Estimates, from a fitted model

For each compound: ML-estimated forbidden gap [eV]; ML-estimated enthalpy of formation ΔH_f [eV/atom]
Cs2CuCl1.6Br2.4 = 1.9 -1.6
C11.88As0.12H4I4O2S4 = 1.6 0.09
Pr3Bi5Sb3Cl3O15 = 2.0 -2.0
Dy3GaS5.75Te0.25 = 2.5 -1.9
CsSn0.84Ge0.16Br3 = 1.9 -1.4
BaAg2Te0.4SiSe3.6 = 1.8 -0.9
Nd3Gd0.96Y0.04Al4O12 = 6.5 -3.7
Ho0.99Er0.01Ni0.92Sb = 0.13 -1.0
Dy1.94La0.06Zr2O7 = 4.8 -3.8
NbSb3Se3I3Cl5 = 1.5 -0.68
Ga0.1Sc0.9TlS2 = 1.6 -1.5
TiNi0.54SnPd0.46 = 0.34 -0.62
Pm0.96N1.04O3 = 3.4 -1.9
Pd6PS5Cl = 1.4 -0.44
Y3GeS7Cu = 2.5 -1.7
Na2Ga1.96In0.04GeS6 = 3.3 -1.0
La5Sb2F25 = 6.8 -3.7
Cu2ZnSn0.81Ge0.19Se4 = 1.0 -0.48
Ca0.95Sr0.05Se = 4.0 -2.3
La2Ti2.7Pt0.3ZnO10 = 2.9 -3.2
Tb0.74Ca0.26MnO3 (Pnma) = 1.5 -2.9
Hf1.1Ti0.9O4 = 3.6 -3.6
Cr1.56Bi0.5S3 = 0.73 -0.76
Si0.9Sn0.1O2 = 6.7 -3.0
Ag6PSe5Br = 1.5 -0.22
Sr2HfSe2S2 (I4/mmm) = 1.6 -2.1
ScBa3Te9Bi3 = 0.38 -1.0
Ca0.94La0.06SnO3 = 4.7 -2.6
Yb2Zn0.1Cd0.9S4 = 2.4 -1.7
RbPr2AgS4 = 2.1 -1.8
LiIn0.97Ga0.03O2 = 4.1 -2.0
Nd3GaFe0.5Hg0.5Se7 (P6_3) = 1.3 -1.6